# ML estimates for real and hypothetical materials

CoTa2Mo [Fm-3m]; ML-r²SCAN; cohesion energy: 6.78 eV per atom
Tl2MoCl6 [R-3m]; ML-r2SCAN+U+rVV10; calculated density: 5.04 g/cm3